Formula  Symmetry  Method  Result
AgInO2  P63/mmc  ML-r²SCAN  ε_inf 5.05
Ce3SbN3  R-3  ML-r²SCAN  r2SCAN electronic dielectric constant 18.5
Zn8O7S  F-43m  ML-HSE  ε_inf 4.02
ordered Cs0.5Na0.5AgTe  P-3m1  ML-HSE  ε_inf 6.39
La2S2Te  I4/mmm  ML-r²SCAN  ε_inf 7.36
Cu2BeGeS4  I-42m  ML-HSE  ε_inf 6.63
BaSrP2O7  P-42m  ML-HSE  ε_inf 2.53
Bi4GeTe6S  P-3m1  ML-r²SCAN  r2SCAN electronic dielectric constant 24.8
ScAlCS  Pna21  ML-r²SCAN  ε_inf 8.1
Ca3(AlO3)2  R-3c  ML-r2SCANh  ε_inf 3.06
Ag3GaAl2Se6  Pm  ML-HSE  ε_inf 6.10
GdCo2O5  Pnma  ML-r2SCAN+U and HSE06  ε_inf 6.41
LiTlO2  I4_1/amd  ML-r²SCAN  ε_inf 5.91
VBO4  I-4  ML-r²SCAN  r2SCAN electronic dielectric constant 3.36
ordered Al0.75Ga0.25AuSe2  Pnma  ML-r²SCAN  r2SCAN electronic dielectric constant 6.47
Mo3Se2S4  P3m1  ML-HSE  ε_inf 11.3
Sn3PS4F3  R3  ML-HSE  ε_inf 4.29
CrSbF10  P21/c  ML-HSE  ε_inf 2.27
C6H12CuN6O10  P-1  ML-r²SCAN  ε_inf 2.78
NaLa5Se8  I-4  ML-r2SCAN+rVV10 and PBEsol+U  ε_inf 8.6
ScSnTaO6  P4_2nm  ML-r²SCAN  ε_inf 4.53
Cd4B6O13  I-43m  ML-r²SCAN  ε_inf 3.37
Li7CaTaB2O10  Cm  ML-r2SCANh  ε_inf 2.90
LiAlSiO4  R3  ML-r²SCAN  ε_inf 2.43
MnSO3  C2/m  ML-r2SCAN and r2SCAN+rVV10  ε_inf 3.22
Sr2VWO6  P21/c  ML-HSE  ε_inf 7.57
K2NaMn3C9N9  Cm  ML-HSE06, on the structure from r2SCAN  high-frequency dielectric constant (HSE06) 3.34
Ti3NbTl2PO14  P2_1  ML-r²SCAN  r2SCAN electronic dielectric constant 5.38
Cs3V5O14  P31m  ML-HSE  ε_inf 3.57
MoNbAlO6  P21  ML-HSE06, on the structure from r2SCAN  ε_inf 5.74
RbVF4·2H2O  C2/c  ML-r2SCAN+U and HSE06  ε_inf 2.11
ordered In0.75Al0.25P  I-42m  ML-r²SCAN  ε_inf 8.9